Machine-learning estimates for materials that may not exist (not calculations).

[ML-r2SCAN+rVV10] glassy Te49As30Ge17Sb4 (remark: a learned potential made the glass): density = 5.3 g cm⁻³
[ML-DFT (r2SCAN)] Mg3In4 (R-3): bulk modulus B_0 = 46 GPa
[ML-r2SCAN+rVV10] B2RbS (Fmm2): bulk modulus B_0 = 31 GPa
[ML-r2SCAN+rVV10] cubic K2Pt(110) with a cubic NbN(100) overlayer, coincidence cell 2 (remark: this method failed a lab check): W_sep = 1.0 J/m^2
[ML-r2SCAN+rVV10] Tl4TiO4 (C2), at 300 K: isotope-pure lattice thermal conductivity (LTC) = 0.7 W/(m K)
[ML-DFT (r2SCAN)] V2IrAl (F-43m): estimated band gap E_g = 0.0 eV
[ML-r2SCAN on a learned potential's paths] YbCr2Si20 (Fd-3m), Si_i diffusion, path: the easiest: migration barrier E_m = 0.6 eV
[ML-hybrid DFT (HSE06)] Rb2As2P (Fmmm): estimated band gap E_g = 1.1 eV
[ML-hybrid DFT (HSE06)] glassy Y2O3-Al2O3-SiO2 (36.1 mol% SiO2 and 22.1 mol% Al2O3, balance Y2O3) (remark: a learned potential made the glass): estimated band gap (tail states included) = 5.4 eV
[ML-DFT (r2SCAN)] crystalline Zr3WC4/a-ZrO2, with 7 interfacial O atoms per nm² (remark: a learned potential made the glass; this method failed a lab check): WF_eff = 3.8 eV
[ML-DFT (r2SCAN)] CP2O7 (C2/c): m_e* = 1.8 m₀
[ML-DFT (r2SCAN)] Rh4Pt3Ga (P3112): E_form = -0.2 eV atom⁻¹
[ML-r2SCAN+rVV10] cubic GaAs(110) with a hexagonal HfB2(0001) overlayer (remark: this method failed a lab check): W_sep = 3.0 J/m^2
[ML-r2SCAN+rVV10 with HSE06 band edges] AsP3Te6 (Cm), tellurium antisite on the arsenic site, growth conditions most conducive to defect formation (remark: further charges may be stable): formation energy (E_F = E_g/2) = 0.5 eV
[ML-DFT (r2SCAN)] SrZnGe (P-6m2), (10-11) surface: work function = 3.2 eV
[ML-DFT (r2SCAN)] BaLaZn4 (Imm2): bulk modulus B_0 = 41 GPa
[ML-r2SCAN+rVV10] glassy Ge0.69Ti0.31O2 (remark: a learned potential made the glass): density = 3.7 g cm⁻³
[ML-r2SCAN+rVV10] orthorhombic AuSn4(010) with an orthorhombic Cu3Sn(001) overlayer (remark: this method failed a lab check): W_sep = 1.3 J/m^2
[ML-r2SCAN+U] Rb3FeO3 (C2/m), at 300 K: isotope-pure lattice thermal conductivity (LTC) = 1.0 W/(m K)
[ML-r2SCAN+rVV10 with HSE06 band edges] hexagonal AuSn(10-11)/trigonal MgO2H2(0001) contact (remark: this method failed a lab check): electron Schottky barrier = 4.5 eV
[ML-DFT (r2SCAN)] Br2AgZr10 (I4/mmm): E_form = -0.3 eV atom⁻¹
[ML-DFT (r2SCAN)] NdFeAl4 (Pmma): shear modulus of elasticity = 64 GPa
[ML-r2SCAN+rVV10] glassy HfO2/In2O3-doped ZnO (14.3 mol% HfO2 and 2 mol% In2O3) (remark: a learned potential made the glass): density = 6.4 g cm⁻³
[ML-r2SCAN+rVV10] antimony arsenide (C2/m): bulk modulus B_0 = 28 GPa